Machine-learning estimates, not calculations

Q: What does surrogate HSE06 give for Ti on Si's site next to vanadium (V, which isn't a vacancy) on Si's site in 4H-SiC (P63mc)?
A: The E_bind (positive = bound) for (Ti(Si)–vanadium(Si))^0 formed from Ti(Si)^0 + vanadium(Si)^0 is 0.21 eV.